Rough figures, taken from calculations and perturbed at random

| crystal | space group | system | theory | remark | result |
|---|---|---|---|---|---|
| silicon | - | extra Ni atom between lattice sites and the In-on-Si substitution side by side | approximate HSE06 | - | ε(0/-1) above the valence band maximum 0.69 eV |
| rock-salt MgO | - | lithium on the magnesium site next to nitrogen at an oxygen site | approximate HSE06 | - | (0/-1) level measured from the valence band maximum 1.75 eV |
| β-Ga2O3 | - | C_O-Ga_i pair | approximate HSE06 | C_O–Ga_i(+6) may not be converged | ε(+6/+3) above the valence band maximum 1.54 eV |
| diamond | - | substitutional Be on the C sublattice | approximate HSE06 | - | transition level above valence band (-1/-2) 2.06 eV |
| wurtzite AlN | - | O-on-N substitution and the V_Al defect side by side | approximate HSE06 | - | +1/0 level relative to the VBM 0.97 eV |
| h-BN | P63/mmc | 1NN complex of C substituting for N with one Mg atom in place of a host B atom | approximate HSE06 | C_N–Mg_B(-1) has rearranged away from the named sites; C_N–Mg_B(-2) has rearranged away from the named sites | transition level above valence band (-1/-2) 2.63 eV |
| HfZrO4 | Pc | Mg_Hf-Ta_Hf pair, an ordered alloy | approximate HSE06 | the host may rearrange around Mg_Hf–Ta_Hf(+2); the host may rearrange around Mg_Hf–Ta_Hf(+1) | position of the +2/+1 level above the VBM 0.96 eV |
| monoclinic HfO2 | - | complex of Sn replacing a Hf atom and Sn substituting for Hf | approximate HSE06 | - | energy of the +1/0 transition above the valence band top 0.74 eV |
| 3C-GaP | - | complex of a vacancy left by a missing P atom and the Zn_Ga substitutional defect at nearest-neighbour separation | approximate HSE06 | - | transition level above valence band (0/-1) 1.64 eV |
| wurtzite ZnO | - | Sn replacing a Zn atom paired with a H atom at an interstitial site | approximate HSE06 | Sn_Zn–H_i(+3) is lower with its parts further apart | E(+3/+1) − E_VBM 2.22 eV |
| α-quartz SiO2 | - | C on the Si sublattice with a vacancy left by a missing Si atom as its nearest neighbour | approximate HSE06 | C_Si–v_Si(-3) may not be converged; C_Si–v_Si(-4) may not be converged; C_Si–v_Si can rearrange into a lower defect | position of the -3/-4 level above the VBM 5.68 eV |
| litharge-type SnO | - | complex of the Ga-on-Sn substitution and the N-on-O substitution at nearest-neighbour separation | approximate HSE06 | - | transition level for 0/-2 relative to the VBM 0.72 eV |
| α-Al2O3 | R-3c | Mg on Al's site next to interstitial H | approximate HSE06 | - | position of the +2/0 level above the VBM 0.81 eV |
| zinc-blende GaAs | - | Ga in place of one As atom beside a Cu atom occupying a Ga site | approximate HSE06 | Cu_Ga–Ga_As(+2) can rearrange into a lower defect; Cu_Ga–Ga_As can rearrange into a lower defect | +2/0 thermodynamic level (from VBM) 0.67 eV |
| ZrSiO4 | I41/amd | Y on Zr's site next to interstitial H | approximate HSE06 | - | ε(0/-2) − E_V 4.97 eV |
| zinc-blende AlAs | - | O_As-H_i pair | approximate HSE06 | the host may rearrange around O_As–H_i(-2); at or just beyond a band edge in HSE06 | thermodynamic charge transition level (0/-2) from the valence band 1.58 eV |